Output of a DFT surrogate for possibly hypothetical materials:

yttrium aluminum oxide Y₃Al₅O₁₂ (Ia3̄d, No. 230) | ML-HSE06 | electronic permittivity 3.30
YAu2SiS4 (I222) | ML-r2SCAN and r2SCAN+rVV10 | electronic permittivity 7.48